Estimates for ideal, clean interfaces

At the ML-predicted r2SCAN+rVV10 level, a Cu₃Sn (001) [Pmmn]/LaVO₄ (010) [P2₁/c] stack (remark: this method failed a lab check: work of separation) shows an interface separation energy of 0.49 J m⁻².
At the ML-predicted r2SCAN+rVV10 level, P63/mmc Zn(0001) on I4/mmm Ba4Sb2O(001) (remark: this method failed a lab check: work of separation) shows an interface separation energy of 0.95 J m⁻².
According to ML-predicted r2SCAN+rVV10, C2/m Ni3Sn4(20-1) on P63/mcm Sc5Si3(0001) has an interface separation energy of 2.88 J m⁻².
At the ML-predicted r2SCAN+rVV10 level, a KAuO₂ (011) [Pmmm]/La₂O₃ (0001) [P3̄m1] stack shows an interface separation energy of 0.81 J m⁻².
According to ML-predicted r2SCAN+rVV10, Pnma LaLuO3(100) on I4/mcm KN3(112) has an interface separation energy of 0.86 J m⁻².
At the ML-predicted r2SCAN+rVV10 level, a SrMnO₃ (111) [Pm3̄m]/LiO (0001) [P6₃/mmc] stack shows an interface separation energy of 1.74 J m⁻².
According to ML-predicted r2SCAN+rVV10, a SrPd₂ (111) [Fd3̄m]/Cr₃Si (111) [Pm3̄n] stack has an interface separation energy of 2.64 J m⁻².
At the ML-predicted r2SCAN+rVV10 level, Rh (001) on Fe2P-type Pd₂Si (0001) (remark: this method has passed no lab check, and failed one on pairs that react) shows a work of interfacial separation per unit area of 3.73 J m⁻².